These calculated values have been blurred a little, so none is exact

1. 4H-SiC (space group P63mc, no. 186), B atom occupying a Si lattice site neighboring a missing Si atom: approximate HSE06 hybrid DFT (remark: B_Si–v_Si can rearrange into a lower defect) charge-state transition level (-2/-1) referenced to the VBM 1.63 eV
2. hafnium oxide HfO2 (space group Pca21, no. 29), S diffusing interstitially, polar orthorhombic, doubly positive: approximate r2SCAN meta-GGA barrier to migration in the [0 0 1] direction 1.46 eV
3. alpha-Al2O3 (space group R-3c), Ca on Al's site next to Zn on Al's site: approximate HSE06 hybrid DFT binding energy (positive if bound) for EF at the CBM -0.38 eV